Crystal, Space group, Case, Theory, Remark, Result
Sb, R-3m, dilute Al solute, ML-r2SCAN+rVV10, -, heat of solution with respect to the pure elemental solute 0.3 eV
Ca2Bi2O2Se3, C2/m, -, ML-r2SCAN meta-GGA, -, hole effective mass 0.4 m_e
MgPTe3(100) slab, C2/m, -, ML-r2SCAN meta-GGA, -, ionization potential 5.5 eV
Zr14ScZn13N3, Pmn21, -, ML-r2SCAN meta-GGA, -, predicted VBM–CBM gap 0.0 eV
"Si0.4375Ge0.5625/Ge0.96875Sn0.03125 heterostructure, (001) orientation, at the in-plane lattice constant of Ga", -, -, ML-HSE06 + SOC, this method failed a lab check, valence band lineup (Si0.4375Ge0.5625 measured from Ge0.96875Sn0.03125) -0.4 eV
amorphous Si76Al16Zr8 oxynitride with 92% N, -, -, ML-r2SCAN with HSE06's shift, a learned potential made the glass; this method failed a lab check, predicted E_Tauc 3.6 eV
monolayer GaTe on Ru(11-20), -, -, ML-r2SCAN+rVV10 with HSE06 band edges, this method failed a lab check, ΦBn 0.9 eV
Sr3RhO, Pm-3m, (111) surface, ML-RPBE, -, E_ads(N) from RPBE -0.3 eV